Estimated by a model fitted to DFT

| Crystal | Theory | Remark | Result |
|---|---|---|---|
| hafnium oxide (001) (baddeleyite type)–molybdenum(110) interface | ML-estimated r²SCAN+rVV10 | this method failed a lab check: a work of adhesion's change between two substrates | separation work 2.14 J/m2 |
| CrB-type yttrium monosilicide (111)–rhodium(001) interface | ML-estimated r²SCAN+rVV10 | this method has passed no lab check, and failed one on pairs that react | separation work 4.05 J/m2 |
| monoclinic titanium monoxide (201)/trigonal silver subfluoride (01-11) interface | ML-estimated r²SCAN+rVV10 | - | ideal work of separation (W_sep) 2.8 J/m2 |
| tetragonal titanium aluminide (001)/cubic copper tantalum selenide (100) interface | ML-estimated r²SCAN+rVV10 | this method failed a lab check: work of separation | ideal work of separation (W_sep) 2.66 J/m2 |
| cubic bismuth stannate (110)/orthorhombic rhodium(III) oxide (001) interface | ML-estimated r²SCAN+rVV10 | - | ideal work of separation (W_sep) 1.17 J/m2 |
| F-43m InSb(110) on F-43m BeTe(110) | ML-estimated r²SCAN+rVV10 | - | ideal work of separation (W_sep) 0.28 J/m2 |
| orthorhombic FeAl6(001)/cubic cesium hexachloroplumbate(IV) (111) interface | ML-estimated r²SCAN+rVV10 | this method failed a lab check: work of separation | ideal work of separation (W_sep) 1.88 J/m2 |
| tetragonal Ir3Si(101)/tetragonal copper indium diselenide (101) interface | ML-estimated r²SCAN+rVV10 | this method failed a lab check: work of separation | ideal work of separation (W_sep) 1.81 J/m2 |
| trigonal neodymium oxysulfide (0001)/cubic rubidium hexachloroplatinate (111) interface | ML-estimated r²SCAN+rVV10 | - | ideal work of separation (W_sep) 0.64 J/m2 |
| P-31c Ti3O(10-10) on P-31c Ti6O(10-10) | ML-estimated r²SCAN+rVV10 | - | ideal work of separation (W_sep) 4.95 J/m2 |
| cubic vanadium dihydride (111)/CaCu5-type ThIr5(10-10) interface | ML-estimated r²SCAN+rVV10 | - | ideal work of separation (W_sep) 3.13 J/m2 |
| hexagonal titanium(10-10)/tetragonal SrNb4O6(001) interface | ML-estimated r²SCAN+rVV10 | - | ideal work of separation (W_sep) 2.62 J/m2 |
| fcc aluminum(111)/tetragonal tungsten monoboride (001) interface | ML-estimated r²SCAN+rVV10 | - | ideal work of separation (W_sep) 3.15 J/m2 |
| perovskite yttrium scandate (001)/tetragonal InGaSb2(100) [zincblende (110)] interface | ML-estimated r²SCAN+rVV10 | - | ideal work of separation (W_sep) 0.76 J/m2 |
| cubic hafnium dodecaboride (100)/tetragonal zirconium silicon selenide (001) interface | ML-estimated r²SCAN+rVV10 | - | ideal work of separation (W_sep) 0.97 J/m2 |
| cubic scandium trialuminide (111)/Heusler Co2MnGe(110) interface | ML-estimated r²SCAN+rVV10 | - | ideal work of separation (W_sep) 3.45 J/m2 |